# A fitted model's guesses for known or invented materials

Cu₂Ni₂In (No. 127), V_{Ni}⁰ defect, under nickel-rich conditions / ML-DFT (r2SCAN) / formation energy: 0.52 eV
H₇C₇N₃O₃ (No. 2), V_{O}⁰ defect, under oxygen-rich conditions / ML-DFT (r2SCAN) / formation energy: 1.65 eV
Cs₃InV₂O₈ (No. 146), v_{O}⁰ defect, under oxygen-rich conditions / ML-DFT (r2SCAN) / formation energy: 4.43 eV
Sr₂GaTaO₆ (No. 87), V_{O}⁰ defect, under oxygen-rich conditions / ML-DFT (r2SCAN) / formation energy: 6.02 eV
RbSr₂IO₆ (No. 148), V_{O}⁰ defect, under oxygen-rich conditions / ML-DFT (r2SCAN) / formation energy: 2.35 eV
LiAlSnS₄ (No. 74), V_{Li}⁰ defect, under lithium-rich conditions / ML-r²SCAN+rVV10 / formation energy: 3.77 eV
CoV₂O₆ (No. 136), v_{Co}⁰ defect, under cobalt-rich conditions / ML-r²SCAN+U / formation energy: 3.77 eV
AcSi₃As₈Se₃S₁₆ (No. 2), V_{Ac}⁰ defect, under actinium-rich conditions / ML-r²SCAN+rVV10 / formation energy: 7.60 eV
CaNi₄Ge₂ (No. 136), V_{Ni}⁰ defect, under nickel-rich conditions / ML-DFT (r2SCAN) / formation energy: 0.94 eV
Sr₃Ga₄O₉ (No. 2), V_{O}⁰ defect, under oxygen-rich conditions / ML-DFT (r2SCAN) / formation energy: 4.14 eV
MgTi₃O₆ (No. 146), V_{O}⁰ defect, under oxygen-rich conditions / ML-DFT (r2SCAN) / formation energy: 6.29 eV
TaCrGaC (No. 186), V_{Ga}⁰ defect, under gallium-rich conditions / ML-DFT (r2SCAN) / formation energy: 2.01 eV
Sr₂Sn (No. 62), V_{Sr}⁰ defect, under strontium-rich conditions / ML-DFT (r2SCAN) / formation energy: 2.22 eV
GeNiAl₂ (No. 63), V_{Ge}⁰ defect, under germanium-rich conditions / ML-DFT (r2SCAN) / formation energy: 0.71 eV
Hf₂VO₆ (No. 136), v_{V}⁰ defect, under vanadium-rich conditions / ML-r²SCAN+U / formation energy: 8.19 eV
MnAu₂Sn₃ (No. 167), V_{Mn}⁰ defect, under manganese-rich conditions / ML-DFT (r2SCAN) / formation energy: 0.68 eV
Ti₄TaAl₂CN₂ (No. 160), V_{N}⁰ defect, under nitrogen-rich conditions / ML-DFT (r2SCAN) / formation energy: 3.95 eV
CsAgThTe3 (P42/mmc), neutral Te vacancy, Te-rich / ML-r²SCAN+rVV10 / formation energy: 2.78 eV
Ti₃Pt₁₃ (No. 38), V_{Ti}⁰ defect, under titanium-rich conditions / ML-DFT (r2SCAN) / formation energy: 4.08 eV
Y₂Rh₄AlGe₃ (No. 12), V_{Al}⁰ defect, under aluminum-rich conditions / ML-DFT (r2SCAN) / formation energy: 2.28 eV
CdGaSbS (R3m), neutral S vacancy, S-rich / ML-DFT (r2SCAN) / formation energy: 3.13 eV
Be₄ZrN₄ (No. 125), V_{N}⁰ defect, under nitrogen-rich conditions / ML-DFT (r2SCAN) / formation energy: 3.96 eV
Cs₂Rh₃Se₄ (No. 69), V_{Se}⁰ defect, under selenium-rich conditions / ML-DFT (r2SCAN) / formation energy: 2.79 eV
Hf3SiO8 (I-42m), neutral O vacancy, O-rich / ML-DFT (r2SCAN) / formation energy: 6.31 eV
SrSc₂Sn₂Se (No. 59), V_{Sc}⁰ defect, under scandium-rich conditions / ML-r²SCAN+rVV10 / formation energy: 2.29 eV
MnSb₃ (No. 115), V_{Mn}⁰ defect, under manganese-rich conditions / ML-DFT (r2SCAN) / formation energy: 0.93 eV
Cu₃Mo₃₉N₂₀ (No. 111), V_{N}⁰ defect, under nitrogen-rich conditions / ML-DFT (r2SCAN) / formation energy: 0.68 eV
Lu₈SiS₃As₃ (No. 166), V_{S}⁰ defect, under sulfur-rich conditions / ML-r²SCAN+rVV10 / formation energy: 5.07 eV
Al₅Ga₁₅Cu₄Se₃₂ (No. 14), V_{Se}⁰ defect, under selenium-rich conditions / ML-r²SCAN+rVV10 / formation energy: 2.17 eV
In2GaP3 (Imm2), neutral P vacancy, P-rich / ML-r²SCAN+rVV10 / formation energy: 2.93 eV
BTa₄N₃ (No. 194), V_{B}⁰ defect, under boron-rich conditions / ML-DFT (r2SCAN) / formation energy: 1.23 eV
Co₂GeP (No. 14), V_{P}⁰ defect, under phosphorus-rich conditions / ML-DFT (r2SCAN) / formation energy: 2.95 eV